HfNaO$_{5}$P in Pna2$_{1}$ by ML-HSE06 -> predicted electronic band gap 6.8 eV
SiNiH$_{31}$C$_{11}$N$_{5}$O$_{12}$ in C2 by ML-HSE06 -> predicted electronic band gap 4.8 eV